Estimates, from a fitted model

For each compound: ML-estimated bandgap [eV]; ML-estimated bulk modulus B [GPa]
SbAuCl8 is 1.97, 10.4
Cu2ZnSn0.4Ge0.6S4 is 1.84, 78
Ga0.9In0.1P is 2.24, 84
CuCd0.85Hg0.15InSe3 is 1.30, 54
CeO1.4S0.6 is 2.43, 120
LiCd2AlTe4 is 2.21, 36.5
Ba2SeO is 3.21, 47.5
Ba3FeS4F is 1.48, 47.7
RbSbO2 is 2.96, 26.0
In2FeSe0.2O3.8 is 1.91, 153
Ca2TiSnO6 is 3.41, 162
Be1.5In0.5PN3 is 4.34, 193
Li4Mg(GeS3)2 is 3.20, 43.2
Ga1.84Sn0.16O3 is 4.86, 180
SnAs2Se6 is 1.36, 23.3
P0.9BAs0.1O4 is 7.64, 51